Estimated by a model fitted to DFT

- α-quartz SiO2, C on O's site next to Sc on Si's site: ML-predicted HSE06 fixed-charge binding energy (q = -2) -0.86 eV
- monoclinic HfO2, substitutional Li on the Hf site adjacent to the N-on-O substitution: estimated HSE06 binding energy for Li_Hf(0) + N_O(+4) → Li_Hf–N_O(+4) 4.06 eV
- wurtzite GaN, Mn_i-O_i complex: ML-HSE06 energy gain upon Mn_i(+2) + O_i(0) → Mn_i–O_i(+2) 0.91 eV
- Si-I, first-neighbour pair formed by substitutional Cl on the Si site and an interstitial Li atom: ML-predicted HSE06 binding energy of the neutral pair 1.04 eV
- 3C-SiC, B on Si's site next to S on C's site: ML-estimated HSE06 binding energy (Fermi level at the conduction band's bottom) 2.1 eV
- HfZrO4 [Pc], complex of a N_O substitution and a Te_O substitution, an ordered alloy: ML-HSE06 binding energy for E_F pinned at the conduction band's bottom 0.06 eV
- wurtzite AlN [P63mc], first-neighbour pair formed by substitutional In on the Al site and Br at a site normally held by N: surrogate HSE06 neutral-state association energy 0.39 eV